Machine-learning estimates

Calculations on the (041) surface of Ti₃Ni₂S₂₅ (Cmcm) with ML-rev-vdW-DF2 yield a surface energy γ of 0.15 J/m^2.
Calculations on RhPd2Ni5 (I4/mmm) with ML-r²SCAN yield a G of 86 GPa.
With ML-r²SCAN, we obtain for a neutral Sb-site vacancy in SbAs (Pbam) (in the antimony-rich limit) a formation energy E_f of 1.34 eV.
With ML-r2SCAN+rVV10, we obtain for TaAlMoW₂Cl₁₄ (P2₁/c) (for T = 300 K) an isotopically pure lattice thermal conductivity of 0.70 W/(m·K).
Calculations on the (110) surface of TaCo (Pm3̄m) with ML-r²SCAN yield a work function of 4.48 eV.
Calculations on AgBiHfS₄ (Imma) with ML-r2SCAN and r2SCAN+rVV10 yield a total (electronic + ionic) dielectric constant of 28.9.
Calculations on a largely disordered Pb₃Ba electrode on amorphous alumina, interfacial oxygen 2 nm⁻² with ML-r²SCAN (remark: a learned potential made the glass; this method failed a lab check) yield an effective work function of 3.91 eV.
With ML-r2SCAN+rVV10, we obtain for bilayer Na3TeO3(OH) (remark: this method failed a lab check) a work of separation of 0.332 J/m^2.
With ML-r²SCAN, we obtain for the (210) surface of YPt (Pnma) a surface energy γ of 1.17 J/m^2.
With an ML model of a dielectric-dependent hybrid+SOC, we obtain for the strontium zirconate/SrHf₀.₂₅Ti₀.₇₅O₃ interface, coherently strained to (001)-oriented LaScO₃ (remark: this method failed a lab check) a conduction band offset ΔEc (positive if lower in SrZrO₃) of -1.65 eV.
Calculations on the (103̄) surface of Ba₂PdH₄ (P2₁/m) with ML-r2SCAN+rVV10 yield a surface energy γ of 0.58 J/m^2.
Calculations on Sc₆Ta₈Mn₅Si₃Ge₅ (R3m) with ML-r²SCAN yield a plasma frequency ωp of 1.53 eV.